Rough figures, taken from calculations and perturbed at random

- In0.5Ga0.5As, with In and Ga in alternate (001) planes (the real alloy is mostly random), Sn on In's site next to a vacancy of As: approximate HSE06 transition level above valence band (+2/0) -0.07 eV
- monoclinic ZrO2 (P21/c), vacancy on the O site beside Ga substituting for Zr: approximate HSE06 -1/-2 thermodynamic level (from VBM) 4.59 eV
- 4H-SiC (P63mc), nearest-neighbour pair of one B atom in place of a host Si atom and Cl occupying one C site: approximate HSE06 E(+2/+1) − E_VBM 2.19 eV
- hexagonal BN, vacancy of N next to interstitial H: approximate HSE06 transition level above valence band (+2/0) 0.92 eV
- bixbyite In2O3 (Ia-3), nearest-neighbour configuration of a single Mo atom replacing In and N substituting for O: approximate HSE06 +2/+1 thermodynamic level (from VBM) 2.3 eV
- rutile SnO2 (P42/mnm), vacancy on the Sn site: approximate HSE06 (remark: the host may rearrange around v_Sn(-1); v_Sn can rearrange into a lower defect) transition level above valence band (-1/-3) 2.03 eV
- germanium, single P atom replacing Ge and a single Ge vacancy on neighbouring sites: approximate HSE06 transition level above valence band (0/-1) -0.13 eV
- HfZrO4 (Pc), complex of Al substituting for Zr and Si at a Hf site, an ordered alloy: approximate HSE06 (remark: the host may rearrange around Al_Zr–Si_Hf(+1)) +1/0 level, VBM-referenced 1.07 eV
- polar orthorhombic HfO2, O monovacancy in the first coordination shell of Sc on the Hf sublattice: approximate HSE06 transition level above valence band (0/-1) 4.21 eV
- anatase (TiO2), nearest-neighbor pair of nitrogen at an oxygen site and substitutional fluorine on the oxygen sublattice: approximate HSE06 (remark: F_O–N_O(+6) has rearranged away from the named sites; F_O–N_O(+6) may not be converged) energy of the +6/0 transition above the valence band top 2.5 eV
- B1 MgO, N_O-V_O pair: approximate HSE06 (remark: N_O–v_O(+5) may not be converged) (+5/+2) level measured from the valence band maximum -0.41 eV
- hexagonal La2O3 (P-3m1), Ge substituting for La adjacent to the Ge-on-La substitution: approximate HSE06 (remark: some electrons of Ge_La–Ge_La(-4) may be the host's own; Ge_La–Ge_La(-4) may not be converged; the host may rearrange around Ge_La–Ge_La(-4)) transition level for -2/-4 relative to the VBM 4.58 eV
- zinc-blende GaAs, Cu on Ga's site next to Si on As's site: approximate HSE06 (remark: Cu_Ga–Si_As can rearrange into a lower defect) position of the -1/-2 level above the VBM 0.81 eV
- molybdenite (MoS2) (P63/mmc), substitutional phosphorus on the sulfur sublattice beside a carbon atom occupying a sulfur site: approximate HSE06 (remark: C_S–P_S(-2) has its parts in two layers; C_S–P_S(-3) has its parts in two layers; at or just beyond a band edge in HSE06) -2/-3 charge-state transition energy above the VBM 1.58 eV
- InGaZnO4 (P2/m), interstitial F, an ordered alloy: approximate HSE06 (remark: F_i can rearrange into a lower defect) (0/-1) level measured from the valence band maximum 1.63 eV
- beta-Si3N4, nearest-neighbor pair of O replacing a N atom and substitutional O on the N sublattice: approximate HSE06 (remark: the host may rearrange around O_N–O_N(-2)) ε(0/-2) − E_V 4.7 eV
- corundum (Al2O3), nearest-neighbour configuration of a single C atom replacing O and the Zr-on-Al substitution: approximate HSE06 (remark: C_O–Zr_Al(+7) has rearranged away from the named sites; C_O–Zr_Al(+7) may not be converged; C_O–Zr_Al(+5) may not be converged; the host may rearrange around C_O–Zr_Al(+5); the host may rearrange around C_O–Zr_Al(+7)) transition level above valence band (+7/+5) 0.82 eV
- bulk 2H-WSe2, N on Se's site next to Nb on W's site: approximate HSE06 (-1/-2) level measured from the valence band maximum 1.25 eV
- α-quartz SiO2 (P3221), Ga_Si-N_O pair: approximate HSE06 (remark: the host may rearrange around Ga_Si–N_O(+3); Ga_Si–N_O(+3) may not be converged) energy of the +3/+1 transition above the valence band top 0.83 eV
- wurtzite AlN (P63mc), Sc substituting for Al: approximate HSE06 (remark: at or just beyond a band edge in HSE06) thermodynamic 0/-1 level above the valence band 5.67 eV
- C (Fd-3m), As on the C sublattice next to substitutional Be on the C site: approximate HSE06 0/-1 ionization level above the VBM 2.23 eV
- Si2N2O (Cmc21), 1NN complex of P on the Si sublattice with the F-on-O substitution: approximate HSE06 E(+2/+1) − E_VBM 2.22 eV
- silicon, Te_Si-Cl_i pair: approximate HSE06 (remark: Te_Si–Cl_i(+3) is lower with its parts further apart; at or just beyond a band edge in HSE06) transition level above valence band (+3/+1) 0.88 eV
- zinc-blende AlAs, V_Al-H_i pair: approximate HSE06 (remark: v_Al–H_i can rearrange into a lower defect) 0/-1 level relative to the VBM 0.78 eV
- zircon, ZrSiO4, F on O's site next to La on Zr's site: approximate HSE06 energy of the +1/0 transition above the valence band top 0.44 eV
- CaF2 (Fm-3m), complex of La in place of one Ca atom and a La atom occupying a Ca site: approximate HSE06 +1/0 level relative to the VBM 8.11 eV
- HfSiO4 (I41/amd), one Ti atom in place of a host Hf atom in the first coordination shell of the B-on-Si substitution: approximate HSE06 energy of the -2/-3 transition above the valence band top 7.09 eV
- litharge-type SnO, Ga-on-Sn substitution directly beside Y on the Sn sublattice: approximate HSE06 transition level above valence band (+2/0) 0.43 eV
- β-Ga2O3 (C2/m), Al substituting for Ga immediately neighbouring N substituting for O: approximate HSE06 (+1/0) level measured from the valence band maximum 1.9 eV
- bromellite (BeO), F_O substitutional defect and a vacancy left by a missing O atom on neighbouring sites: approximate HSE06 position of the +1/0 level above the VBM 6.81 eV
- zinc-blende SiGe (F-43m), first-neighbour pair formed by a vacancy on the Si sublattice and an interstitial H atom, an ordered alloy: approximate HSE06 energy of the -2/-3 transition above the valence band top 0.98 eV
- wurtzite GaN, single Mg atom replacing Ga with Li at a site normally held by Ga as its nearest neighbour: approximate HSE06 (remark: the host may rearrange around Li_Ga–Mg_Ga(+1); the host may rearrange around Li_Ga–Mg_Ga(0)) +1/0 thermodynamic level (from VBM) 0.38 eV